{"compound": "TiCu₂Al/3C-SiC(110) interface", "method": "ML-r²SCAN with HSE06 band edges", "remark": "this method failed a lab check", "Schottky barrier Φ_n [eV]": 0.50}
{"compound": "Rb₃As₄OCl₆F₇", "space_group": "P1, No. 1", "method": "ML-HSE06 hybrid DFT", "ε_inf": 2.42}
{"compound": "Sn", "space_group": "I4₁/amd, No. 141", "system": "dilute Cu impurity", "method": "ML-r2SCAN meta-GGA", "solution energy E_sol (elemental solute reference) [eV]": 0.75}
{"compound": "Rh₂SrGe₄", "space_group": "P2₁/c, No. 14", "method": "ML-r2SCAN meta-GGA", "free-carrier plasma frequency [eV]": 2.77}
{"compound": "Au₂Rh₂Li", "space_group": "I4̄m2, No. 119", "system": "(110) surface plane", "method": "ML-DFT (PBEsol)", "γ_surf [J/m2]": 1.52}
{"compound": "BaSr3In4", "space_group": "P4/mmm", "method": "ML-r2SCAN meta-GGA", "shear modulus [GPa]": 18.0}
{"compound": "PtPS", "space_group": "Pbca, No. 61", "system": "Pt-site vacancy (V_{Pt})", "method": "ML-r²SCAN with HSE06 band edges", "remark": "further charges may be stable", "(+1/0) defect level above the top of the valence band [eV]": 0.47}
{"compound": "amorphous Ge18Te82", "method": "an ML model of a learned potential", "mass density ρ_m [g/cm^3]": 5.43}
{"compound": "In₀.₀₆₂₅Al₀.₈₇₅Ga₀.₀₆₂₅As–Al₀.₆₈₇₅In₀.₃₁₂₅As heterointerface, pseudomorphic on GaSb(001)", "method": "ML-HSE06 + spin-orbit coupling", "remark": "this method failed a lab check", "electron barrier from In₀.₀₆₂₅Al₀.₈₇₅Ga₀.₀₆₂₅As into In₀.₃₁₂₅Al₀.₆₈₇₅As [eV]": 0.05}
{"compound": "AgCu₂Ca₂", "space_group": "C2/c, No. 15", "system": "neutral Cu-site vacancy (V_{Cu}), Cu-rich", "method": "ML-r2SCAN meta-GGA", "ΔE_f [eV]": 0.51}
{"compound": "Sc3InO6", "space_group": "Cmc21", "system": "(110) surface", "method": "ML-r2SCAN meta-GGA", "γ_surf [J/m2]": 1.06}
{"compound": "In₂ScKCl₆", "space_group": "R3̄, No. 148", "method": "ML-r²SCAN+rVV10", "electron band mass [m_e]": 3.9}
{"compound": "amorphous indium tin gallium oxide (Sn/(In+Sn+Ga) = 0.44, Ga/(In+Sn+Ga) = 0.11)", "method": "ML-r2SCAN meta-GGA", "remark": "a learned potential made the glass", "static relative permittivity": 15.1}
{"compound": "Sr5As2P6", "space_group": "C2/m", "system": "(10-1) surface", "method": "an ML model of the study of adsorption in HSE06+D4 (starting from r²SCAN+rVV10's structures)", "adsorption energy ΔE_O calculated with HSE06+D4 [eV]": -0.31}
{"compound": "amorphous titanium oxynitride (TiO₁.₈₅₄N₀.₀₉₈)", "method": "ML-r²SCAN+rVV10", "remark": "a learned potential made the glass", "E [GPa]": 130}
{"compound": "Ta₂Mg₅CaO₂N₆", "space_group": "Imm2, No. 44", "method": "ML-r2SCAN meta-GGA", "high-frequency dielectric constant ε_∞ (r2SCAN)": 6.67}
{"compound": "amorphous silicon aluminum titanium oxynitride (Si₀.₆₂Al₀.₂₆Ti₀.₁₂O₁.₁₃₈N₀.₄₈₈)", "method": "an ML model of a learned potential", "mass density ρ_m [g/cm^3]": 2.75}
{"compound": "amorphous Se₀.₄₇Sb₀.₃₄Ge₀.₁₂Ga₀.₀₇", "method": "ML-r²SCAN+rVV10", "remark": "a learned potential made the glass", "material density [g/cm^3]": 5.22}
{"compound": "GaSb/Al0.375Ga0.625Sb on InP(001)", "method": "ML-HSE06 + spin-orbit coupling", "remark": "this method failed a lab check", "electron barrier from GaSb into Al₀.₃₇₅Ga₀.₆₂₅Sb [eV]": 0.01}
{"compound": "LaRh₃/c-BN(001) interface", "method": "ML-r2SCAN meta-GGA", "areal energy density of the interface [J/m2]": 3.36}
{"compound": "amorphous B35Si27Al21Ca17 oxide", "method": "ML-r²SCAN with HSE06's shift", "remark": "a learned potential made the glass; this method failed a lab check", "estimated Tauc bandgap E_g [eV]": 6.94}
{"compound": "Ge₀.₉₃₇₅Si₀.₀₆₂₅–Sn₀.₀₃₁₂₅Ge₀.₉₆₈₇₅ heterointerface, pseudomorphic on Si₀.₆₈₇₅Ge₀.₃₁₂₅(001)", "method": "ML-HSE06 + spin-orbit coupling", "remark": "this method failed a lab check", "hole barrier from Si₀.₀₆₂₅Ge₀.₉₃₇₅ into Ge₀.₉₆₈₇₅Sn₀.₀₃₁₂₅ [eV]": -0.14}
{"compound": "NbMg₃Hf₉N₇", "space_group": "Pm, No. 6", "method": "ML-HSE06 hybrid DFT", "estimated E_gap [eV]": 0.00}
{"compound": "Ir(111) bonded to W₅Si₃(101) (W5Si3 structure)", "method": "ML-r²SCAN+rVV10", "remark": "this method failed a lab check", "interfacial cleavage energy [J/m2]": 5.01}